Surrogate-model predictions

With ML-predicted r²SCAN+rVV10, we obtain for P4/mmm TiAl(101) on Pm-3m LuPd(100) an ideal work of separation (W_sep) of 3.13 J m⁻².

With ML-predicted r²SCAN+rVV10, we obtain for Cr2AlC (0001) with a Co2FeSi (100) overlayer an ideal work of separation (W_sep) of 5.25 J m⁻².

With ML-predicted r²SCAN+rVV10, we obtain for Pnma Ru4Si3(001) on Fm-3m NbC(100) an ideal work of separation (W_sep) of 2.59 J m⁻².

With ML-predicted r²SCAN+rVV10, we obtain for PdTe (10-11) with a NiAl (110) overlayer an ideal work of separation (W_sep) of 1.99 J m⁻².

Calculations on Ba2OTe (001) with a Ta2Te3 (20-1) overlayer with ML-predicted r²SCAN+rVV10 (remark: this method failed a lab check: work of separation) yield an ideal work of separation (W_sep) of 0.36 J m⁻².

With ML-predicted r²SCAN+rVV10, we obtain for P63/mmc CuS(0001) on P63/mmc Mg(0001) an ideal work of separation (W_sep) of 2.7 J m⁻².

With ML-predicted r²SCAN+rVV10, we obtain for P-3m1 PtTe2(0001) on Fm-3m Al(110) an ideal work of separation (W_sep) of 0.79 J m⁻².

With ML-predicted r²SCAN+rVV10, we obtain for GeSb2Te4 (0001) with a MoC (11-20) overlayer (remark: this method failed a lab check: work of separation) an ideal work of separation (W_sep) of 1.24 J m⁻².

With ML-predicted r²SCAN+rVV10, we obtain for Al (111) with a NiB (111) overlayer an ideal work of separation (W_sep) of 2.59 J m⁻².

With ML-predicted r²SCAN+rVV10, we obtain for YAg (111) with a Bi (0001) overlayer an ideal work of separation (W_sep) of 1.8 J m⁻².

Calculations on Nb3Ge (110) with a LaMg2 (110) overlayer with ML-predicted r²SCAN+rVV10 yield an ideal work of separation (W_sep) of 2.66 J m⁻².

Calculations on Fm-3m YSb(100) on P63/mmc Tc(10-10) with ML-predicted r²SCAN+rVV10 yield an ideal work of separation (W_sep) of 2.52 J m⁻².

With ML-predicted r²SCAN+rVV10, we obtain for Si (110) with a Tc (0001) overlayer (remark: this method failed a lab check: work of separation) an ideal work of separation (W_sep) of 3.85 J m⁻².

Calculations on ZnTe (110) with a CsGeI3 (11-20) overlayer with ML-predicted r²SCAN+rVV10 yield an ideal work of separation (W_sep) of 0.29 J m⁻².

Calculations on ZnCN2 (110) with a LaMg (110) overlayer with ML-predicted r²SCAN+rVV10 (remark: this method failed a lab check: work of separation) yield an ideal work of separation (W_sep) of 1.35 J m⁻².

With ML-predicted r²SCAN+rVV10, we obtain for RbHoSe2 (10-14) with a rhombohedral Al2O3 (0001) overlayer an ideal work of separation (W_sep) of 1.19 J m⁻².

With ML-predicted r²SCAN+rVV10, we obtain for trigonal GeO2 (10-10) with an Ag (100) overlayer (remark: this method failed a lab check: work of separation) an ideal work of separation (W_sep) of 1.8 J m⁻².

Calculations on TaB2 (10-12) with a HfB2 (10-11) overlayer with ML-predicted r²SCAN+rVV10 yield an ideal work of separation (W_sep) of 3.28 J m⁻².

With ML-predicted r²SCAN+rVV10, we obtain for Sr2SnS4 (100) with a HfB12 (110) overlayer (remark: this method failed a lab check: work of separation) an ideal work of separation (W_sep) of 1.29 J m⁻².

Calculations on R3m NiS(02-21) on Fm-3m Ac(111) with ML-predicted r²SCAN+rVV10 yield an ideal work of separation (W_sep) of 3.05 J m⁻².

With ML-predicted r²SCAN+rVV10, we obtain for Im-3m Nb(110) on P63/mmc NiAs(10-10) an ideal work of separation (W_sep) of 3.31 J m⁻².

With ML-predicted r²SCAN+rVV10, we obtain for Pr2O2Te (101) with an Y4C5 (100) overlayer (remark: this method failed a lab check: work of separation) an ideal work of separation (W_sep) of 1.11 J m⁻².

With ML-predicted r²SCAN+rVV10, we obtain for PtGe (001) with a Pd (111) overlayer an ideal work of separation (W_sep) of 3.32 J m⁻².

With ML-predicted r²SCAN+rVV10, we obtain for La(001) on ZrC(110) (rock salt structure) (remark: this method has passed no lab check, and failed one on pairs that react) a separation work of 3.38 J m⁻².

Calculations on Rh (100) with a Sr2Nb5O9 (001) overlayer with ML-predicted r²SCAN+rVV10 yield an ideal work of separation (W_sep) of 2.2 J m⁻².

With ML-predicted r²SCAN+rVV10, we obtain for Nb2Se (100) with a Ni3C (10-14) overlayer an ideal work of separation (W_sep) of 2.86 J m⁻².

Calculations on P6/mmm YCu5(11-21) on P6/mmm ScB2(0001) with ML-predicted r²SCAN+rVV10 yield an ideal work of separation (W_sep) of 4.56 J m⁻².

Calculations on PtTe (0001) with a hexagonal YSi2 (11-20) overlayer with ML-predicted r²SCAN+rVV10 yield an ideal work of separation (W_sep) of 0.86 J m⁻².

With ML-predicted r²SCAN+rVV10, we obtain for MgH2 (100) with a Pd (111) overlayer (remark: this method failed a lab check: work of separation) an ideal work of separation (W_sep) of 2.69 J m⁻².

Calculations on P-3m1 PdTe2(0001) on P-3m1 Co2AlSi2(0001) with ML-predicted r²SCAN+rVV10 yield an ideal work of separation (W_sep) of 1.31 J m⁻².

Calculations on P4/mbm Hf3Ge2(110) on P63/mmc Zr2InN(10-10) with ML-predicted r²SCAN+rVV10 yield an ideal work of separation (W_sep) of 2.08 J m⁻².

Calculations on CuAlS2 (110) with a LaCuO3 (11-20) overlayer with ML-predicted r²SCAN+rVV10 (remark: this method failed a lab check: work of separation) yield an ideal work of separation (W_sep) of 1.9 J m⁻².